Machine-learning estimates for known or invented materials (not calculations):

[ML-r2SCAN] La6YHf5Ge12Ir9 in #3: plasma frequency ωp = 2.27 eV